Estimates for ideal, clean interfaces

| Crystal | Functional | Remark | Work of separation [J/m²] |
|---|---|---|---|
| Pm-3m ZrIr3(100) on R-3m Ba3V2O8(01-12) | surrogate r²SCAN+rVV10 | this method failed a lab check: work of separation | 1.09 |
| Fm-3m Cu(110) on Fm-3m K2Pt(111) | surrogate r²SCAN+rVV10 | this method failed a lab check: work of separation | 1.48 |
| cubic Ge (110) on a hexagonal CaP (10-10) substrate | surrogate r²SCAN+rVV10 | - | 1.69 |
| P63/mmc Zn(0001) on P42/mnm MgF2(101) | surrogate r²SCAN+rVV10 | this method failed a lab check: work of separation | 0.33 |
| hexagonal MoC (10-10) on an orthorhombic LaBO<sub>3</sub> (011) substrate | surrogate r²SCAN+rVV10 | this method failed a lab check: work of separation | 0.62 |
| I-42m Cu2CdGeTe4(001) on R-3c Ga2O3(0001) | surrogate r²SCAN+rVV10 | - | 0.57 |
| hexagonal TiSe (10-10) on a full-Heusler Co<sub>2</sub>FeAl (111) substrate | surrogate r²SCAN+rVV10 | - | 2.85 |
| B2 NdZn (110) on a monoclinic Ni<sub>3</sub>Sn<sub>4</sub> (001) substrate | surrogate r²SCAN+rVV10 | - | 2.27 |
| I4/mcm TiSb2(112) on I4/mcm Pt3Ge(101) | surrogate r²SCAN+rVV10 | - | 2.47 |
| Fm-3m Au(111) on P-3m1 MgAl2C2(0001) | surrogate r²SCAN+rVV10 | this method failed a lab check: work of separation | 1.74 |
| cubic FeCo (110) on a Mn5Si3-type Y<sub>5</sub>Si<sub>3</sub> (0001) substrate | surrogate r²SCAN+rVV10 | - | 3.16 |
| TaN (10-11) [P-6m2] on a CuAu-type NbIr (101) substrate | surrogate r²SCAN+rVV10 | - | 4.4 |